# Predictions of a model fitted to DFT for possibly hypothetical materials (not simulated directly)

According to ML-r2SCAN, SrYNi2Ge4 [Amm2] has a density of states at the Fermi level of 0.392 per eV per atom.